Estimates for ideal, clean interfaces

{"compound": "P4/nmm PrOCl(001) on Immm LiC(011)", "method": "surrogate r2SCAN+rVV10", "work of separation per unit area [J/m2]": 0.22}
{"compound": "tetragonal HfH2(101)/tetragonal Ta5Si3(110) interface", "method": "surrogate r2SCAN+rVV10", "work of separation per unit area [J/m2]": 3.13}
{"compound": "orthorhombic Cu3Sn(100)/monoclinic MoO2(10-1) interface", "method": "surrogate r2SCAN+rVV10", "work of separation per unit area [J/m2]": 1.14}
{"compound": "orthorhombic Cu2GeTe3(101)/rhombohedral LiCoO2(0001) interface", "method": "surrogate r2SCAN+rVV10", "remark": "this method failed a lab check: work of separation", "work of separation per unit area [J/m2]": 0.52}
{"compound": "orthorhombic Ru2Si(010)/cubic Ba3SnO(110) interface", "method": "surrogate r2SCAN+rVV10", "work of separation per unit area [J/m2]": 1.38}
{"compound": "BaWO4(001) with a Be(0001) overlayer", "method": "surrogate r2SCAN+rVV10", "remark": "this method failed a lab check: a work of adhesion's change between two substrates", "interface separation energy [J/m2]": 0.52}
{"compound": "cubic SrMg(111)/rhombohedral Ba3As2O8(0001) interface", "method": "surrogate r2SCAN+rVV10", "remark": "this method failed a lab check: work of separation", "work of separation per unit area [J/m2]": 1.03}
{"compound": "rhombohedral Y2C(0001)/cubic NbO(100) interface", "method": "surrogate r2SCAN+rVV10", "work of separation per unit area [J/m2]": 2.28}
{"compound": "tetragonal CuAu(101)/cubic TiC(100) interface", "method": "surrogate r2SCAN+rVV10", "work of separation per unit area [J/m2]": 2.01}
{"compound": "Im-3m Na(110) on P21/m MoTe2(001)", "method": "surrogate r2SCAN+rVV10", "work of separation per unit area [J/m2]": 0.84}
{"compound": "monoclinic Nb6C5(11-1)/rhombohedral LaAlO3(0001) interface", "method": "surrogate r2SCAN+rVV10", "remark": "this method failed a lab check: work of separation", "work of separation per unit area [J/m2]": 1.63}
{"compound": "α-Al(111)/CaCu5-type ThIr5(0001) interface", "method": "surrogate r2SCAN+rVV10", "work of separation per unit area [J/m2]": 5.53}
{"compound": "Fm-3m Ir(111) on Fm-3m Ag(111)", "method": "surrogate r2SCAN+rVV10", "work of separation per unit area [J/m2]": 3.24}
{"compound": "orthorhombic CuSbS2(001)/monoclinic Ba2TiO4(001) interface", "method": "surrogate r2SCAN+rVV10", "work of separation per unit area [J/m2]": 0.73}
{"compound": "Fd-3m LuIr2(110) on P21/c Pt5Se4(001)", "method": "surrogate r2SCAN+rVV10", "work of separation per unit area [J/m2]": 2.53}
{"compound": "cubic HfW2(111)/rutile-type RuO2(110) interface", "method": "surrogate r2SCAN+rVV10", "work of separation per unit area [J/m2]": 5.04}